Surrogate-model predictions

## SiC (#186), Si-vacancy-assisted migration of Si-site Co, 4H, charge state +1
surrogate DFT-r2SCAN results
migration barrier: 5.15 eV